Neither calculated nor measured, every value below is a machine-learned model's estimate of what the named method would find. Some random noise has been added.

What does ML-estimated r²SCAN give for the segregation energy (dopant energy at the best interface site minus that inside the semiconductor) of Zn on Si(111) with one N atom in place of a host Si atom at the interface (remark: an idealized interface)? about -1.49 eV.
Question: For interstitial Zr trapped by a cluster of two Sb substituted next to a vacancy in diamond cubic Si (remark: all defects neutral), what is the stepwise interstitial binding energy in ML-estimated HSE? Answer: 2.4 eV.
Applied to the interface between Rh(001) and ZnGa₂O₄(001) (spinel structure) containing an amount of Cl equivalent to 0.60 ML (remark: not checked against measurements), ML-estimated r²SCAN gives the relaxed separation work (lower of the values for leaving the impurity on the film or on the substrate) as about 0.1 J/m^2.
For Os(0001) bonded to GeO₂(110) (rutile structure) with 2/3 ML of Cl in between (remark: this method failed a lab check: a work of adhesion's change between two substrates), the relaxed work of separation expected from ML-estimated r²SCAN+rVV10 is 0.66 J/m^2.
According to ML-estimated r²SCAN, the segregation energy for an extra S atom between lattice sites at the plane of contact between B₀.₉Hf₀.₁O₁.₅₅ and Si(001) (remark: an idealized interface; a learned potential made the glass) equals -2.6 eV.
For the Cu₃Au(111)/TiO₂(110) (rutile structure) boundary decorated with 11.5 C atoms per square nanometre (remark: this method failed a lab check: a work of adhesion's change between two substrates), ML-estimated r²SCAN+rVV10 gives the relaxed separation energy per unit area as 0.89 J/m^2.
With the ML-estimated HSE functional, the sequential binding energy (energy with which the preformed neutral cluster holds one further neutral interstitial) for a monovacancy with four S substituted in its first shell in diamond-cubic Ge (Fd-3m) after capturing the Cu interstitial works out to 1.3 eV.
At the ML-estimated r²SCAN+rVV10 level, the work of adhesion (energy per area to part the interface into relaxed surfaces, leaving the impurity where the energy is lower) for a film of Li(110) on ZnO(101̄0) (wurtzite structure) with 5.0 atoms of H per square nanometre at the interface (remark: this method failed a lab check: a work of adhesion's change between two substrates) is 1.65 J/m^2.
For the E_bind (neutral defects, positive if bound) of the vacancy-Bi pair (V(Ga)–Bi(Ga)) in 3C-GaP, ML-estimated HSE yields 3.38 eV.
The relaxed film-substrate work of separation for Ag(001) bonded to MgF₂(100) (rutile structure) with Al at an areal density of 8.3 nm^-2 in between (remark: not checked against measurements), according to ML-estimated r²SCAN, is 0.4 J/m^2.
Entry for a complex of one vacancy and four S on adjoining lattice sites in diamond cubic elemental silicon after capturing a single C interstitial: ML-estimated HSE interstitial binding energy (relative to the existing neutral cluster and a distant neutral interstitial, positive if bound) = 0.3 eV.
